Machine-learning estimates, not calculations

cubic Y2O3 [Ia-3], niobium-for-yttrium substitution paired with a zinc-for-yttrium substitution / surrogate hybrid DFT (HSE06) / complex binding energy for Nb_{Y}^•• + Zn_{Y}^× -> (Nb_{Y}–Zn_{Y})^•• (> 0 is attractive) 0.51 eV
GaAs, gallium-on-arsenic antisite defect paired with an yttrium-for-gallium substitution / ML-estimated hybrid DFT (HSE06) / complex binding energy for Ga_{As}′′ + Y_{Ga}^× -> (Ga_{As}–Y_{Ga})′′ (> 0 is attractive) -0.03 eV
alpha-Al2O3 [R-3c], indium-for-aluminum substitution paired with a sodium interstitial defect / ML-estimated hybrid DFT (HSE06) / complex binding energy for In_{Al}^× + Na_{i}′ -> (In_{Al}–Na_{i})′ (> 0 is attractive) 1.75 eV
Ge, bismuth–vacancy pair (E center) / ML-hybrid DFT (HSE06) / complex binding energy for Bi_{Ge}^• + V_{Ge}′′′ -> (Bi_{Ge}–V_{Ge})′′ (> 0 is attractive) 1.64 eV
AlN, germanium-for-aluminum substitution paired with a beryllium interstitial defect / estimated hybrid DFT (HSE06) / complex binding energy for E_F = E_v + E_g/2 (> 0 is attractive) -1.24 eV
h-BN, barium-for-boron substitution paired with a hydrogen interstitial defect / ML-estimated hybrid DFT (HSE06) / complex binding energy for Ba_{B}′ + H_{i}′ -> (Ba_{B}–H_{i})′′ (> 0 is attractive) -0.17 eV
GaN, hafnium-for-gallium substitution paired with a native gallium interstitial / ML-estimated hybrid DFT (HSE06) / complex binding energy for E_F = E_v + E_g/2 (> 0 is attractive) -0.89 eV
bixbyite In2O3, tungsten-for-indium substitution paired with a manganese interstitial defect / ML-hybrid DFT (HSE06) / complex binding energy for neutral pair from neutral constituents (> 0 is attractive) 0.64 eV
monoclinic ZrO2 [P21/c], boron-for-zirconium substitution paired with a silicon-for-oxygen substitution / ML-estimated hybrid DFT (HSE06) / complex binding energy for Fermi level at the host's own trapped hole's level (> 0 is attractive) 2.5 eV
Si, substitutional silver paired with a carbon interstitial defect / ML-estimated hybrid DFT (HSE06) / complex binding energy for Ag_{Si}′ + C_{i}′ -> (Ag_{Si}–C_{i})′′ (> 0 is attractive) 1.48 eV
ZnO, molybdenum-for-zinc substitution paired with a hydrogen interstitial defect / surrogate hybrid DFT (HSE06) / complex binding energy for Mo_{Zn}^••• + H_{i}^• -> (Mo_{Zn}–H_{i})^•••• (> 0 is attractive) -1.44 eV
monoclinic HfO2 [P21/c], Mn on Hf's site next to Ta on Hf's site / estimated hybrid DFT (HSE06) / complex binding energy for neutral pair from neutral constituents (> 0 is attractive) 3.01 eV